# Estimates from a network trained on simulations for possibly hypothetical materials

Q: What does ML-r2SCAN give for MoNi2Cu in Pmmn?
A: The spin polarization of the current is 6 %.

Task: estimate the ML-r2SCAN+U shifted to the HSE06 gap result for AgNiTlF<sub>6</sub> in P-31c.
Answer: refractive index perpendicular to the c axis at 589 nm 1.80

Q: What does ML-r2SCAN+rVV10 shifted to the HSE06 gap give for Cs<sub>2</sub>SiB<sub>4</sub>S<sub>9</sub> in C2?
A: The constringence is 22.0.

Task: estimate the ML-r2SCAN result for Ca<sub>4</sub>GeTe in P4/mmm.
Answer: reflectance at 550 nm 29.3 %

Task: estimate the ML-r2SCAN result for Sr<sub>3</sub>Au<sub>3</sub>Zn<sub>2</sub> in Cmcm.
Answer: DOS at E<sub>F</sub> 0.512 per eV per atom

Task: estimate the ML-r2SCAN result for a neutral mercury vacancy defect in YbHgSn in P6<sub>3</sub>mc (at the Hg-rich extreme).
Answer: unrelaxed defect formation energy 0.84 eV

Task: estimate the ML-r2SCAN result for Hf<sub>3</sub>Zr<sub>4</sub>As<sub>8</sub> in C2/m.
Answer: reflectance at 450 nm 40.9 %

Q: What does ML-r2SCAN give for LiTiBO<sub>4</sub> in I-4?
A: The electron effective mass in the ab plane is 5.0 mₑ.